Surrogate-model predictions

HZO (space group Pc, monoclinic), Na_Zr–Li_Zr, long-range-ordered alloy
functional: ML-estimated HSE06
remark: shallow levels aren't counted
transition level above valence band (-1/-2): 1.27 eV

monoclinic HfO2 (space group P21/c), Se on O's site next to interstitial O
functional: ML-estimated HSE06
remark: shallow levels aren't counted
transition level above valence band (+6/+4): 0.26 eV

ceria (cerium dioxide), W_Ce–F_O
functional: estimated HSE06
remark: shallow levels aren't counted
transition level above valence band (+3/+2): 2.62 eV

alpha-quartz SiO2 (space group P3221), Zn on Si's site next to a vacancy of Si
functional: ML-HSE06
remark: shallow levels aren't counted
transition level above valence band (-4/-6): 6.17 eV

3C-SiC (space group F-43m), Al on Si's site next to Al on Si's site
functional: surrogate HSE06
remark: shallow levels aren't counted
transition level above valence band (0/-1): 0.28 eV

rutile titanium dioxide, Mn_Ti–Al_Ti
functional: ML-predicted HSE06
remark: shallow levels aren't counted
transition level above valence band (+2/+1): 0.28 eV

carbon (space group Fd-3m, cubic), Ti_C–Al_C
functional: surrogate HSE06
remark: shallow levels aren't counted
transition level above valence band (+2/+1): 0.23 eV

β-gallium(III) oxide, Fᵢ–Cd_Ga
functional: estimated HSE06
remark: shallow levels aren't counted
transition level above valence band (-1/-2): 1.79 eV

cubic yttria, Oᵢ–Sn_Y
functional: ML-HSE06
remark: shallow levels aren't counted
transition level above valence band (+1/-1): 1.85 eV

rutile germania (space group P4₂/mnm, tetragonal), V_O–La_Ge
functional: ML-predicted HSE06
remark: shallow levels aren't counted
transition level above valence band (+2/+1): 0.23 eV

MgO (space group Fm-3m), Hf on Mg's site next to Ti on Mg's site
functional: ML-predicted HSE06
remark: shallow levels aren't counted
transition level above valence band (+3/+2): 3.88 eV

silicon, Se_Si–Sb_Si
functional: ML-HSE06
remark: shallow levels aren't counted
transition level above valence band (+2/+1): 0.02 eV

IGZO (space group P2/m, monoclinic), Li_In–Hf_Zn, long-range-ordered alloy
functional: estimated HSE06
remark: shallow levels aren't counted
transition level above valence band (+1/0): 0.51 eV

m-zirconium dioxide, Ta_Zr–Ba_Zr
functional: ML-HSE06
remark: shallow levels aren't counted
transition level above valence band (+1/-1): 1.43 eV

hexagonal lanthana (space group P-3m1, trigonal), Ta_La–S_O
functional: surrogate HSE06
remark: shallow levels aren't counted
transition level above valence band (+6/+4): 1.26 eV

h-boron nitride (space group P6₃/mmc, hexagonal), Beᵢ–F_N
functional: surrogate HSE06
remark: shallow levels aren't counted
transition level above valence band (0/-1): 4.61 eV

2H-tungsten diselenide, Mo_W–Mn_W
functional: ML-predicted HSE06
remark: shallow levels aren't counted
transition level above valence band (+1/0): 0.5 eV

beta-Si3N4 (space group P63/m), Li on Si's site next to a vacancy of Si
functional: ML-predicted HSE06
remark: shallow levels aren't counted
transition level above valence band (-2/-3): 2.42 eV

germanium, Oᵢ–Mg_Ge
functional: surrogate HSE06
remark: shallow levels aren't counted
transition level above valence band (0/-2): 0.1 eV

zinc oxide, C_Zn–C_O
functional: ML-predicted HSE06
remark: shallow levels aren't counted
transition level above valence band (+2/+1): 0.86 eV

molybdenite (molybdenum disulphide) (space group P6₃/mmc, hexagonal), Mg_Mo–Mg_Mo
functional: surrogate HSE06
remark: shallow levels aren't counted
transition level above valence band (-2/-3): 0.98 eV

wurtzite GaN (space group P63mc), Sn on Ga's site next to Ta on Ga's site
functional: ML-HSE06
remark: shallow levels aren't counted
transition level above valence band (+3/+2): 2.03 eV

CuAu-I ordered InGaAs₂, Crᵢ–Nb_In, long-range-ordered alloy
functional: ML-predicted HSE06
remark: shallow levels aren't counted
transition level above valence band (+2/+1): 0.11 eV

α-calcium fluoride, Ge_Ca–Ge_Ca
functional: ML-HSE06
remark: shallow levels aren't counted
transition level above valence band (+4/+2): 3.88 eV

rhombohedral LAO, Mo_La–Mg_La
functional: estimated HSE06
remark: shallow levels aren't counted
transition level above valence band (+2/+1): 2.09 eV

zinc-blende GaAs (space group F-43m), La on Ga's site next to interstitial Cu
functional: ML-estimated HSE06
remark: shallow levels aren't counted
transition level above valence band (+1/-1): 1.34 eV

aluminum nitride, Lu_Al–Li_Al
functional: ML-HSE06
remark: shallow levels aren't counted
transition level above valence band (+2/+1): 0.06 eV